ML-r2SCAN gives ZrAg3Sn2 in P21 a minimum unscreened ħω_p over polarizations of 2.59 eV. ML-r²SCAN shifted to the HSE06 gap predicts that monoclinic KZnBr3·2H2O in P21/c, No. 14 has an index of refraction at 589 nm of 1.70. ML-HSE06 with spin–orbit coupling gives the Ga0.875Al0.125As–Ge0.15625Si0.84375 heterointerface grown on Zn0.875Mg0.125S(110) an estimated band gap E_g of Al0.125Ga0.875As of 1.21 eV. ML-r2SCAN gives tetragonal Ta2RuB2 in P4/mbm, No. 127 a Poisson's ratio (μ) of 0.248. ML-r²SCAN with spin–orbit coupling predicts that monoclinic NiICl in C2/m, No. 12 has a r2SCAN band gap with spin-orbit coupling of 1.16 eV. ML-HSE06 predicts that Sr4MgO5 in R-3m has an estimated smallest direct band-gap energy E_g,dir of 4.93 eV. ML-r²SCAN+U and HSE06 predicts that monoclinic VCa2O4 in C2/c, No. 15 has an ionic dielectric constant ε_ion of 15.0. ML-HSE06 gives triclinic C15H9ClO2 in P-1, No. 2 an estimated band-gap energy (incl. SOC) of 3.26 eV. ML-r2SCAN predicts that Ir3AgW12 in P4/mmm has a Re(ε) at 633 nm of 0.7. ML-r2SCAN predicts that hexagonal AlPt3Ni2 in P63/mmc, No. 194 has an elastic constant C13 of 151 GPa. ML-r2SCAN gives trigonal IrCuSb2 in P-3m1, No. 164 a vibrational free energy at 600 K of -195 meV per atom. ML-r²SCAN with HSE06 band edges gives In_Ga in monoclinic CuGaTeS in Cc, No. 9 (at the chemical potential limit most favorable to the defect) (remark: further charges may be stable) an E_f(q = -1, E_F = E_VBM) of 2.15 eV. ML-r²SCAN and r²SCAN+rVV10 predicts that triclinic KRbSiTe2S in P-1, No. 2 has a refractive index n of 2.03. ML-r²SCAN+rVV10 with HSE06 band edges gives F on S's site in GeS2 in Fdd2 (in the growth that favours it most) (remark: further charges may be stable) an E_f(q = +1, E_F = E_VBM) of -0.60 eV. ML-r²SCAN+rVV10 with HSE06 band edges gives the rhombohedral Ba3As2O8(0001)/orthorhombic La2TiO5(001) heterointerface a barrier height for electrons going from La2TiO5 to Ba3As2O8 of 0.40 eV. ML-r2SCAN gives neutral V_U in cubic Sr2MgUO6 in Fm-3m, No. 225 (U-rich growth conditions) a variation of the total magnetic moment of 0.18 μB. ML-r2SCAN predicts that LaCu2ZnSi in I4mm has an elastic constant C66 of 29.7 GPa. ML-HSE06 gives V_Sb in rhombohedral SrGe2O2Sb2 in R3c, No. 161 (remark: further charges may be stable) a donor ionization energy (+1/0) of 0.86 eV. ML-r2SCAN predicts that BaGe4B2Se3S6 in P21 has a h⁺ polaron eff. mass of 2.68 m₀. ML-r2SCAN gives tetragonal Zn6Ga3Sn5Pt2N4 in I-42m, No. 121 a dip position in the reflection spectrum of 543 nm. ML-r2SCAN predicts that rhombohedral Zn3GaCu6Pb4 in R3m, No. 160 has an interband ε_2 at 1 eV of 42.3. ML-r²SCAN with spin–orbit coupling predicts that monoclinic CdSb2Se4 in C2/m, No. 12 has a r2SCAN band gap with spin-orbit coupling of 0.83 eV. ML-r2SCAN gives trigonal NiCr2 in P-3m1, No. 164 (remark: probably metallic, and in good metals electrons carry most of the heat) a minimum lattice thermal conductivity of 1.35 W/m·K. ML-r2SCAN gives monoclinic LaTbZn11Pd11 in C2/m, No. 12 a spectral width of the hyperbolic regime of 0.000 eV.